Rough figures, taken from calculations and perturbed at random.

For substitutional B complexed with substitutional S (B_C–S_C) in cubic C (#227), the approximate r²SCAN E(0/+) - E_VBM is about 3.38 eV.
Approximate r²SCAN E(0/+) - E_VBM for W on Hf's site next to a vacancy of O in HfZrO4 (Pc, an ordered alloy): about 3.25 eV.
The approximate r²SCAN number for the E(-/+) - E_VBM of a N-for-O substitution complexed with a Mg vacancy (N_O–V_Mg) in B1 MgO (remark: N_O–v_Mg can rearrange into a lower defect) is 1.4 eV.
Checked the approximate r²SCAN E(0/2+) - E_VBM for B on Si's site next to F on C's site in 4H-SiC (P63mc) and got about 1.21 eV.
Within the approximate r²SCAN approximation, the E(-/0) - E_VBM for a Ca-for-Ga substitution complexed with interstitial F (Ca_Ga–Fᵢ) in hexagonal GaN (remark: Ca_Ga–F_i(0) can rearrange into a lower defect; Ca_Ga–F_i can rearrange into a lower defect) takes the value about 0.41 eV.
